orthorhombic NiYGe2 (Immm); ML-DFT-r2SCAN; rms Fermi velocity: 5.33 ×10⁵ m/s
orthorhombic Co6GeB2 (Immm); ML-DFT-r2SCAN; rms Fermi velocity: 1.99 ×10⁵ m/s
hexagonal Au2InAsZn4 (P-6); ML-r²SCAN+rVV10; rms Fermi velocity: 9.0 ×10⁵ m/s
Hf8Ga2Co2Re3W (P2/m); ML-DFT-r2SCAN; rms Fermi velocity: 3.26 ×10⁵ m/s
hexagonal Pd4Pt3As4 (P63mc); ML-DFT-r2SCAN; rms Fermi velocity: 3.82 ×10⁵ m/s
tetragonal CoBaGe (P4/nmm); ML-DFT-r2SCAN; rms Fermi velocity: 3.18 ×10⁵ m/s
BaSr2 (P-3m1); ML-DFT-r2SCAN; rms Fermi velocity: 2.83 ×10⁵ m/s
monoclinic Rh2Pt5Pd4 (C2/m); ML-DFT-r2SCAN; rms Fermi velocity: 3.56 ×10⁵ m/s